We used a machine-learned model to estimate what the named method would give for every value below; these are not calculations or measurements. Some random noise has been added.

Modelling Mo(110) on C-ended W2C(110) (ζ-Fe2N structure) with a sheet density of 6.3e14 B atoms per cm² between them (remark: not checked against measurements) with ML-r2SCAN, one finds that the relaxed work of separation (impurity left on the energetically preferred surface) is 3.4 J/m².
Estimated complex binding energy (sum of the two neutral formation energies minus that of the neutral pair) for 4H-SiC containing one Br atom in place of a host C atom and Cu at an interstitial site as nearest neighbours (ML-HSE06): about 0.28 eV.
For the Mo_i defect attached to a dopant-vacancy complex of composition InV in Ge (Fd-3m) (remark: all defects neutral), the incremental interstitial binding energy expected from ML-HSE06 is about 2.2 eV.
What does ML-HSE06 give for the binding energy (neutral pair relative to its separate neutral parts, positive if bound) of a pair of adjacent defects in HfSiO4 (I41/amd) comprising C on the O sublattice and W at a site normally held by Si? 3.43 eV.
ML-HSE06 puts the binding energy for a single Br atom replacing O and one Pd atom in an interstitial position in adjacent positions in the TiO2 (P42/mnm) lattice (remark: all defects neutral) at about -0.52 eV.
For Y2O3 containing a single O vacancy and Ba on the Y sublattice as nearest neighbours (remark: all defects neutral), we find the ML-HSE06 defect-pair binding energy to be 5.1 eV.
With exchange and correlation described by ML-HSE06, the neutral complex binding energy for the nearest-neighbour pair of an extra Ag atom between lattice sites and a substitutional Sr atom in germanium is about 2.09 eV.
The neutral-pair binding energy (positive when the pair is more stable than its separate neutral parts) obtained with ML-HSE06 for a complex of an empty Se lattice site and Sc occupying one W site at nearest-neighbour separation in bulk 2H-WSe2 is 0.64 eV.
The ML-r2SCAN number for the segregation energy (dopant energy at the best interface site minus that inside the semiconductor) of interstitial Ta at an interface site in the ZrGe2/SiGe(001) stack (remark: an idealized interface) is about -1.83 eV.
